Estimates for ideal, clean interfaces

Crystal; Functional; Remark; Work of separation [J/m²]
Cd(0001) on Ta-ended TaB2(0001) (aluminium diboride structure); ML-estimated r2SCAN+rVV10; this method has passed no lab check, and failed one on pairs that react; 3.08
Fm-3m lead(100) on Pbcn ditungsten carbide (101); ML-estimated r2SCAN+rVV10; -; 2.44
titanium(0001)/baddeleyite-type hafnium oxide (001); ML-estimated r2SCAN+rVV10; this method failed a lab check: a work of adhesion's change between two substrates; 3.02
Pnma chrome carbide (001) on I-42d zinc tin phosphide (100); ML-estimated r2SCAN+rVV10; this method failed a lab check: work of separation; 2.57
Cmcm YGe(010) on F-43m HfPdSn(110); ML-estimated r2SCAN+rVV10; this method failed a lab check: work of separation; 2.4
Pm-3m YbIn(100) on Pm-3m ruthenium aluminide (111); ML-estimated r2SCAN+rVV10; -; 3.9
Fm-3m aluminum(110) on R-3m boron(11-20); ML-estimated r2SCAN+rVV10; this method failed a lab check: work of separation; 2.76
Im-3m lithium(110) on Pm-3m scandium trialuminide (110); ML-estimated r2SCAN+rVV10; -; 1.66
Cmmm BiTi8O7(010) on Im-3m potassium(100); ML-estimated r2SCAN+rVV10; -; 0.94
potassium(110)/magnesium gallate (001); ML-estimated r2SCAN+rVV10; this method failed a lab check: a work of adhesion's change between two substrates; 0.59
CuPd(110)/Mo-terminated trimolybdenum silicide (001); ML-estimated r2SCAN+rVV10; this method has passed no lab check, and failed one on pairs that react; 3.68
cadmium(0001)/TiAl-terminated Ti3AlN(111); ML-estimated r2SCAN+rVV10; this method has passed no lab check, and failed one on pairs that react; 2.18